crystal	method	remark	electron Schottky barrier [eV]
P63/mmc Ta2AlC(0001) on P63/mmc BN(0001)	ML-r2SCAN+rVV10 with HSE06 band edges	this method failed a lab check	2.33